Calculated results with some random noise added

monoclinic HfO2, Mg on Hf's site next to interstitial Li
functional: approximate HSE06
remark: the host may rearrange around Mg_Hf–Li_i(+1)
binding energy (positive if they attract) (Mg_Hf(0) + Li_i(+1) → Mg_Hf–Li_i(+1)): 0.38 eV

4H-SiC, Ga_Si-O_i pair
functional: approximate HSE06
defect-pair binding energy for Ga_Si(-1) + O_i(+1) → Ga_Si–O_i(0): 1.07 eV